Machine-learning estimates, not calculations

At the ML-estimated HSE06 level, a nearest-neighbor pair of La on the Zr site and Ga on the O site in monoclinic ZrO2 [P21/c] (remark: shallow levels aren't counted) shows an energy of the +4/+2 transition below the conduction band bottom of 2.92 eV. According to ML-estimated HSE06, Cd in place of one Ca atom paired with S in place of one F atom in CaF2 [Fm-3m] has a charge-conserving binding energy for Cd_Ca(0) + S_F(+3) → Cd_Ca–S_F(+3) of 1.03 eV. According to ML-predicted HSE06, an extra, interstitial Cl atom beside substitutional Cl on the S sublattice in 2H-MoS2 [P63/mmc] has a binding energy (positive if they attract) (Cl_S(0) + Cl_i(-1) → Cl_S–Cl_i(-1)) of 0.64 eV. At the surrogate HSE06 level, a complex of tin at an aluminum site and tantalum at an aluminum site in α-Al2O3 [R-3c] (remark: shallow levels aren't counted) shows a ε(-2/-3) above the valence band maximum of 7.7 eV. According to estimated HSE06, the N_O-Sn_Hf pair in m-HfO2 has a binding energy of the -3 complex of -0.6 eV. At the surrogate HSE06 level, the C_O-K_i pair in wurtzite ZnO (remark: shallow levels aren't counted) shows a +3/+1 level, VBM-referenced of 0.43 eV. At the ML-predicted HSE06 level, the Al_Ti-K_i pair in anatase (TiO2) (remark: shallow levels aren't counted) shows a +1/0 level, VBM-referenced of 0.69 eV. According to ML-predicted HSE06, the Si_N-V_N pair in wurtzite AlN (remark: shallow levels aren't counted) has a location of ε(+2/+1) above the valence band edge of 1.81 eV. According to ML-HSE06, yttrium in place of one gallium atom next to zirconium replacing a gallium atom in zinc-blende GaP [F-43m] (remark: shallow levels aren't counted) has a location of ε(+1/0) above the valence band edge of 1.82 eV. At the surrogate HSE06 level, Re on Ga's site next to W on In's site in In0.5Ga0.5As, with In and Ga in alternate (001) planes (the real alloy is mostly random) (remark: shallow levels aren't counted) shows a +3/+2 level below the conduction band minimum of 0.57 eV. At the surrogate r2SCAN level, vacancy-mediated C_Te (V_Te partner) carrying total charge -2 in zinc-blende ZnTe shows a rate-limiting migration barrier of 2.08 eV. According to estimated HSE06, F on the O sublattice and Mg at a site normally held by Sn side by side in alpha-SnO [P4/nmm] has a pair binding energy for a Fermi level at the valence band's top of 0.22 eV. According to ML-predicted HSE06, a nearest-neighbor pair of a Ni_i interstitial and Zn in place of one In atom in bixbyite In2O3 has an association energy for Zn_In(-1) + Ni_i(+2) → Zn_In–Ni_i(+1) of 1.54 eV. According to ML-HSE06, the Cl_Ge-F_i pair in germanium (remark: shallow levels aren't counted) has a ε(+2/0) referenced to the valence band edge of 0.53 eV. At the ML-HSE06 level, a complex of the Ag-on-Zn substitution and a single As atom replacing S at nearest-neighbour separation in zinc-blende ZnS (remark: shallow levels aren't counted) shows a transition level above valence band (-1/-2) of 1.81 eV. At the ML-HSE06 level, a F interstitial paired with interstitial Li in Si-I (remark: shallow levels aren't counted) shows a position of the +2/0 level above the VBM of 0.29 eV. According to ML-predicted HSE06, the Ag_Sc-F_i pair in cubic Sc2O3 [Ia-3] (remark: shallow levels aren't counted) has a ε(-1/-2) measured down from the conduction band edge of 3.36 eV. At the ML-predicted HSE06 level, a complex of the In-on-Ga substitution and substitutional C on the Ga site at nearest-neighbour separation in zinc-blende GaAs (remark: shallow levels aren't counted) shows a ε(+1/-1) − E_V of 1.26 eV. According to ML-HSE06, the 1NN complex of a single Al atom replacing Si with a single Se atom replacing N in β-Si3N4 has a stabilization energy of the pair in Al_Si(-1) + Se_N(+1) → Al_Si–Se_N(0) of 0.78 eV. According to surrogate HSE06, the nearest-neighbour pair of the Li-on-Hf substitution and substitutional Zn on the Zr site in HfZrO4 [Pc] (an ordered alloy) (remark: shallow levels aren't counted) has an energy of the -3/-5 transition below the conduction band bottom of 3.47 eV. According to ML-predicted HSE06, lanthanum substituting for indium next to strontium on the indium site in zinc-blende InP (remark: shallow levels aren't counted) has a location of ε(+1/-1) above the valence band edge of 0.12 eV. At the ML-predicted HSE06 level, bismuth incorporated on the carbon sublattice paired with vanadium incorporated on the carbon sublattice in 4H-SiC [P6₃mc, No. 186] shows a binding energy E_b for (Bi_C–vanadium_C)′′ from Bi_C′ + vanadium_C′ (energy released on pairing) of 0.33 eV. According to estimated r2SCAN, Ga-site W with an adjacent Ga vacancy carrying total charge 0 in Ga2O3 [C2/m] (β-phase) has a migration energy of 3.03 eV. At the ML-HSE06 level, vacancy-assisted Ni on Zn sites (with V_Zn) in the -2 charge state in ZnSe (zinc-blende) shows a migration barrier of 1.39 eV.